Neural-network predictions for known or invented materials (not simulated directly):

CuAu(101) on LaGaO3(120) (orthorhombic perovskite structure)
functional: ML-r2SCAN+rVV10 with HSE06 band edges
electron barrier: 2.69 eV

Ir(111)/Si-terminated X1 oxyorthosilicate-type La2SiO5(010) interface
functional: ML-r2SCAN+rVV10 with HSE06 band edges
electron barrier: 2.89 eV

Ir(111)/B-type pentoxide-type Nb2O5(110) interface
functional: ML-r2SCAN+rVV10 with HSE06 band edges
electron barrier: 1.49 eV

Co(0001)/SiO2(110) (rutile type) interface
functional: ML-r2SCAN+rVV10 with HSE06 band edges
electron barrier: 3.74 eV

Hf(0001)/SiO2(110) (rutile type) interface
functional: ML-r2SCAN+rVV10 with HSE06 band edges
electron barrier: 3.30 eV

RuAl(110) on Pb-ended PbTiO3(100) (tetragonal perovskite structure)
functional: ML-r2SCAN+rVV10 with HSE06 band edges
electron barrier: 1.08 eV

Ir(111)/orthorhombic perovskite-type NaTaO3(120) interface
functional: ML-r2SCAN+rVV10 with HSE06 band edges
electron barrier: 0.86 eV

CuZn(110) on KCl(001) (rock salt structure)
functional: ML-r2SCAN+rVV10 with HSE06 band edges
electron barrier: 3.38 eV

La(001) on Li2SiO3(100) (lithium metasilicate structure)
functional: ML-r2SCAN+rVV10 with HSE06 band edges
electron barrier: 1.50 eV

CuAu(101) on Zr-ended SrZrO3(101) (orthorhombic perovskite structure)
functional: ML-r2SCAN+rVV10 with HSE06 band edges
electron barrier: 2.29 eV

TiN(001)/molybdite-type MoO3(100) interface
functional: ML-r2SCAN+rVV10 with HSE06 band edges
electron barrier: 0.37 eV

Tl(0001)/HfO2(100) (polar orthorhombic hafnia type) interface
functional: ML-r2SCAN+rVV10 with HSE06 band edges
electron barrier: 1.46 eV